AcGe2 [#191], (10-11) surface plane | ML-r2SCAN+rVV10 | WF 3.7 eV